Estimated by a model fitted to DFT

When Mg replacing an In atom next to a Nb_In substitution in In0.5Ga0.5As, with In and Ga in alternate (001) planes (the real alloy is mostly random) is calculated with ML-estimated HSE06 (remark: shallow levels aren't counted), the (+1/-1) level measured from the valence band maximum is 0.54 eV.